According to ML-r²SCAN+rVV10 with HSE06 band edges, P63mc PbI2(0001) [4H polytype] on Fdd2 Sr3P4(110) has a valence offset (film less substrate) of -1.9 eV.

According to ML-r2SCAN meta-GGA, the neutral O vacancy (V_{O}) in gadolinium lanthanum oxide Gd7LaO12 (I2_12_12_1) (O-rich growth conditions) has a formation energy of 6.8 eV.

At the ML-r²SCAN+rVV10 with HSE06 band edges level, Al(111) deposited on rock salt-type LiCl(001) shows an electron barrier of 3.8 eV.

According to ML-r²SCAN+U+rVV10, the (10-1) surface of Li2Mn4FeAlO8 (Cc) has an ionization energy of 4.2 eV.